- ordered Li2Mg0.75Zn0.25As0.25P0.75 (P3c1): ML-r2SCAN meta-GGA static dielectric constant 18
- Al3MgSbO8 (R-3m): ML-r2SCAN meta-GGA static dielectric constant 8
- GaPO3Se (P1): ML-r2SCAN meta-GGA static dielectric constant 5.9
- barium tantalum oxide (Ba2Ta2O7) (C2): ML-r2SCANh static dielectric constant 31
- Cs2Ba3Na3H9Pt3Au2 (C2/c): ML-r2SCAN meta-GGA static dielectric constant 14
- Ba3Te2S (Imma): ML-r2SCAN and r2SCAN+rVV10 static dielectric constant 13
- Sr3GeSb2WO10 (P1): ML-r2SCAN+U and HSE06 static dielectric constant 18
- Sr3GeTe5 (C2/c): ML-r2SCAN0 static dielectric constant 14
- Zr2ON2 (P1): ML-r2SCAN meta-GGA static dielectric constant 28
- SrCaCrP2O8 (P-1): ML-r2SCAN+U and HSE06 static dielectric constant 9
- barium zinc chromium fluoride (Ba2Zn3Cr3F20) (P63): ML-r2SCAN+U+rVV10 and HSE06 static dielectric constant 8
- ordered CaSe0.75S0.25 (P2/c): ML-r2SCAN and r2SCAN+rVV10 static dielectric constant 11
- SnLi2TeO6 (P-31c): ML-r2SCAN meta-GGA static dielectric constant 11
- V2Sc3I3N2O20 (P1): ML-r2SCAN+U and HSE06 static dielectric constant 10
- FeCuSr2O3S (P4/nmm): ML-r2SCAN and PBEsol+U static dielectric constant 20
- indium ruthenium oxide (In2RuO5) (C2/m): ML-r2SCAN meta-GGA static dielectric constant 15